Rough figures, taken from calculations and perturbed at random

β-Ga2O3, C substituting for O next to In on the Ga site by approximate HSE06 (remark: the host may rearrange around C_O–In_Ga(+2)) → (+3/+2) level measured from the valence band maximum 2.34 eV
zinc-blende GaAs, As vacancy by approximate HSE06 (remark: v_As can rearrange into a lower defect) → position of the +3/+1 level above the VBM -0.39 eV
zinc-blende InP, vacancy on the P site beside substitutional Si on the In sublattice by approximate HSE06 → (+3/+2) level measured from the valence band maximum 0.07 eV
ferroelectric orthorhombic HfO2, nearest-neighbour configuration of C substituting for O and Zr occupying one Hf site by approximate HSE06 → transition level above valence band (+3/+1) 3.02 eV
monoclinic ZrO2 (P21/c), substitutional germanium on the zirconium sublattice paired with substitutional lanthanum on the zirconium sublattice by approximate HSE06 (remark: the host may rearrange around Ge_Zr–La_Zr(+1)) → transition level above valence band (+1/0) 0.69 eV
zircon-type ZrSiO4, complex of Al substituting for Si and P replacing a Si atom by approximate HSE06 → transition level above valence band (0/-2) 5.13 eV
w-AlN, complex of Ge at a site normally held by Al and the V_Al defect at nearest-neighbour separation by approximate HSE06 → thermodynamic charge transition level (0/-1) from the valence band 1.77 eV
beta-Si3N4, nearest-neighbor pair of an O interstitial and a Si vacancy by approximate HSE06 (remark: v_Si–O_i(+2) can rearrange into a lower defect; v_Si–O_i(0) can rearrange into a lower defect; v_Si–O_i can rearrange into a lower defect) → transition level above valence band (+2/0) 1.14 eV